# ML estimates for real and hypothetical materials (not calculations)

| formula | functional | interface energy per unit area [J/m2] |
|---|---|---|
| Rh3Se8 on AlP(001) | ML-r²SCAN | 0.66 |
| Ti3AlC2/F-terminated diamond(111) | ML-r²SCAN | -5.74 |
| NbB2/H-terminated diamond(110) | ML-r²SCAN | 1.46 |
| Mo2C/InGaAs2(001) | ML-r²SCAN | 1.57 |